According to ML-r²SCAN, SrAs$_2$P in C2/m has an imaginary part of the dielectric constant at a wavelength of 633 nm of 6.4.

According to ML-r²SCAN, Au2Pt6ZnB in R-3m has an optical reflectivity R at 550 nm of 61.7 %.

According to ML-r²SCAN, K$_2$La$_2$OsO$_6$ in C2/m has a valence-band density-of-states effective mass of 7.2 m₀.

According to ML-HSE06 + spin-orbit coupling, a CdTe/InAs heterostructure, (001) orientation, at the in-plane lattice constant of CdTe has a predicted energy gap of InAs of 0.103 eV.

According to ML-r²SCAN + spin-orbit coupling, Rb$_2$Bi(ClO$_3$)$_5$ in Aem2 has a linear spin-splitting coefficient of the conduction band of 0.2533 eV Å.

At the ML-r²SCAN+rVV10 level, a Fe(110) coating on SnO$_2$(110) (rutile structure) (remark: this method failed a lab check) shows a θ$_c$ of 100 deg.

At the ML-r²SCAN level, Mn$_3$MoPd$_{12}$ in I$\bar{4}$m2 shows a resistivity scaling figure of merit ρλ for the best axis of 17.2 ×10⁻¹⁶ Ω m².

At the ML-r²SCAN level, LuCdSnPtF$_{13}$ in Cmc2$_1$ shows a vibrational free energy at 600 K of -95 meV atom⁻¹.

At the ML-r²SCAN level, ZnAu7Ge2 in Cmmm shows a dip reflectivity R$_{dip}$ of 56.5 %.

At the ML-r²SCAN with HSE06 band edges level, a native Se interstitial in spinel MgY$_2$Se$_4$ (at the defect's most favorable μ limit) (remark: further charges may be stable) shows a charge-state +2 formation energy (E$_F$ at the VB maximum) of 0.63 eV.

According to ML-r²SCAN, Sr$_3$Pd$_7$P$_2$ in R$\bar{3}$m has a DOS at the Fermi level of 0.406 per eV per atom.

According to ML-r²SCAN+rVV10, GdHBrF in P$\bar{3}$m1 has a valence-band separation E$_{v1}$ − E$_{v2}$ within the VBM spin channel of 0.171 eV.

According to ML-r²SCAN, KMg$_4$U$_2$Tl$_3$S$_{12}$ in C2/m has a reflectance R (hν < E$_g$) of 0.184.

At the ML-r²SCAN+rVV10 level, Rb$_2$NaIrI$_6$ in I4/m shows an E$_{form}$ (SOC) of -0.99 eV atom⁻¹.

At the ML-r²SCAN level, Ir5Pt6Cu4 in P-3m1 shows a DOS at the Fermi level of 0.85 per eV per atom.

At the ML-r²SCAN level, Sr11Dy2As2Se11 in I41md shows an effective mass of holes in the c direction of 1.71 m₀.

According to ML-r²SCAN, SrCuGaAl in R3m has a mean acoustic wave velocity of 3.05 km/s.

At the ML-r²SCAN+rVV10 level, CoFe$_2$V$_4$B$_7$N$_7$Br$_6$Cl$_8$ in P1 shows a largest atomic magnetic moment of 3.34 Bohr magnetons.

At the ML-r²SCAN level, Rh$_4$PdMg$_5$ in P4/mmm shows an energy width ΔE of the hyperbolic window of 0.000 eV.

At the ML-r²SCAN level, Cs$_3$BaMg$_2$H$_9$ in P$\bar{3}$m1 shows a band gap E$_g$ neglecting spin-orbit coupling (r2SCAN) of 3.20 eV.

According to ML-r²SCAN+U, Ba$_5$Ca$_3$Mn$_3$Ti$_5$O$_{24}$ in P1 has a valence-band separation E$_{v1}$ − E$_{v2}$ within the VBM spin channel of 0.006 eV.

At the ML-r²SCAN+U level, K$_3$CrS$_5$O$_{20}$ in P1 shows a C$_{13}$ of 15 GPa.

According to ML-r²SCAN, Ni16Al15B in Fm-3m has a magnetization M of 0.000 Bohr magnetons per atom.

At the ML-r²SCAN level, Ti3InN in Pm-3m shows a small-sphere absorption in water over the 400–700 nm range of 11.7 μm²/μm³.